Estimates for ideal, clean interfaces

Pm-3n Mo3Ge(100) on F-43m BeS(110) was studied in ML-r2SCAN+rVV10 (remark: this method failed a lab check: work of separation), where its work of separation equals 1.52 J/m².
Zn(0001)/brookite-structured TiO$_2$(110) was studied in ML-r2SCAN+rVV10 (remark: this method failed a lab check: a work of adhesion's change between two substrates), where its work of separation equals 0.54 J/m².
P63/mmc Hf(10-10) on R-3m RbErS2(10-14) was studied in ML-r2SCAN+rVV10 (remark: this method failed a lab check: work of separation), where its work of separation equals 1.29 J/m².
Within ML-r2SCAN+rVV10, the VB(010)/Cu$_3$AsS$_4$(110) interface (remark: this method failed a lab check: work of separation) is found to have a work of separation of 2.87 J/m².
Cmce CoGe2(201) on F-43m AlP(110) was studied in ML-r2SCAN+rVV10 (remark: this method failed a lab check: work of separation), where its work of separation equals 1.34 J/m².
C2/m NbSb2(20-1) on Imm2 Cu2SnTe3(010) was studied in ML-r2SCAN+rVV10, where its work of separation equals 0.58 J/m².
Within ML-r2SCAN+rVV10, the Co$_2$Al$_9$(101)/monoclinic MoTe$_2$(001) interface is found to have a work of separation of 1.22 J/m².
Within ML-r2SCAN+rVV10, the Pt$_3$Si(10-1)/HfGeTe$_4$(010) interface (remark: this method failed a lab check: work of separation) is found to have a work of separation of 0.77 J/m².
Within ML-r2SCAN+rVV10, Pm-3m TbMg(111) on Fm-3m Mg2Sn(111) (remark: this method failed a lab check: work of separation) is found to have a work of separation of 1.53 J/m².
Within ML-r2SCAN+rVV10, R-3m RbLuSe2(0001) on Fm-3m Cs2ZrCl6(110) is found to have a work of separation of 0.22 J/m².
the Ni$_2$B(110)/Ti$_5$Al$_2$C$_3$(0001) interface was studied in ML-r2SCAN+rVV10, where its work of separation equals 4.92 J/m².
Within ML-r2SCAN+rVV10, the Cr$_2$O$_3$(01-12)/Rb$_2$S(111) interface is found to have a work of separation of 0.48 J/m².